{"formula": "YMgNiGa", "sg": "R3m", "xc": "ML-r2SCAN", "reflectance (λ = 450 nm) [%]": 45.2}
{"formula": "V5Fe12Co5Ir18", "sg": "P-6m2, #187", "xc": "ML-r2SCAN", "reflectance (λ = 450 nm) [%]": 63.4}
{"formula": "RbAg2", "sg": "P6/mmm, #191", "xc": "ML-r2SCAN+rVV10", "reflectance (λ = 450 nm) [%]": 49.5}
{"formula": "VMn4Co14", "sg": "Fd-3m, #227", "xc": "ML-r2SCAN", "reflectance (λ = 450 nm) [%]": 59.1}
{"formula": "Ni2RhZn2", "sg": "C2/m", "xc": "ML-r2SCAN", "reflectance (λ = 450 nm) [%]": 56.3}
{"formula": "LaIrPd2Au4", "sg": "R-3m", "xc": "ML-r2SCAN", "reflectance (λ = 450 nm) [%]": 52.6}
{"formula": "SrIrGa", "sg": "P4/nmm, #129", "xc": "ML-r2SCAN", "reflectance (λ = 450 nm) [%]": 43.2}
{"formula": "ScPtZn2", "sg": "I4/mmm", "xc": "ML-r2SCAN", "reflectance (λ = 450 nm) [%]": 49.7}
{"formula": "Mg3Ti7V3Cu3", "sg": "P-4m2", "xc": "ML-r2SCAN", "reflectance (λ = 450 nm) [%]": 52.9}
{"formula": "Ru7Al", "sg": "Fm-3m, #225", "xc": "ML-r2SCAN", "reflectance (λ = 450 nm) [%]": 70.7}
{"formula": "Zr2Ni2Sn", "sg": "P4/mbm, #127", "xc": "ML-r2SCAN", "reflectance (λ = 450 nm) [%]": 53.1}
{"formula": "AgNb3Se6", "sg": "P63/mcm, #193", "xc": "ML-r2SCAN", "reflectance (λ = 450 nm) [%]": 38.1}
{"formula": "Zr4AlSi", "sg": "I422, #97", "xc": "ML-r2SCAN", "reflectance (λ = 450 nm) [%]": 49.7}
{"formula": "YSnInAl", "sg": "Pmmm", "xc": "ML-r2SCAN", "reflectance (λ = 450 nm) [%]": 66.8}
{"formula": "Sr14Ge5Pd6Rh3", "sg": "F-43m, #216", "xc": "ML-r2SCAN", "reflectance (λ = 450 nm) [%]": 43.4}
{"formula": "TbMn6In2Co10Rh2", "sg": "P-4m2, #115", "xc": "ML-r2SCAN", "reflectance (λ = 450 nm) [%]": 53.3}